Approximate values from a learned model for real and hypothetical materials (not first-principles results):

| crystal | space group | functional | refractive index anisotropy (Δn) |
|---|---|---|---|
| rhombohedral La2GaMo3S3O8 | No. 146 | ML-HSE06 | 0.17 |
| tetragonal MgUNF5 | No. 75 | ML-r2SCANh, of the electrons alone, at long wavelengths | 0.17 |
| Sr4Ti3O10 | Fmm2 | ML-HSE06 | 0.03 |
| triclinic BaMgGeTe3S | No. 1 | ML-HSE06 | 0.26 |
| CaLaCrReO6 | Pc | ML-HSE06 | 0.05 |
| monoclinic Ca2CdBiSb | No. 10 | ML-HSE06 | 0.22 |
| monoclinic NaBaSbO3 | No. 14 | ML-r2SCAN and r2SCAN+rVV10 | 0.07 |
| trigonal SrHfTiO6 | No. 149 | ML-HSE06 | 0.41 |